Values estimated by a neural network for possibly hypothetical materials (not simulated directly):

[ML-r2SCAN with HSE06 band edges] interface between ScGa₃ and SiGe (110) (remark: this method failed a lab check): Φ_Bn = 0.6 eV
[ML-r²SCAN] FrAcTiSeF₇ (P2₁, #4) (remark: without LO-TO splitting): top zone-centre optical mode = 608 cm^-1
[ML-HSE06 + SOC] GaSb–AlAs₀.₁₈₇₅Sb₀.₈₁₂₅ heterointerface, (001) orientation, at the in-plane lattice constant of GaAs (remark: this method failed a lab check): valence band step from AlAs₀.₁₈₇₅Sb₀.₈₁₂₅ to GaSb = 0.6 eV
[ML-r²SCAN] Cr₃PdN (Pm3̄m, #221): bulk modulus B = 159 GPa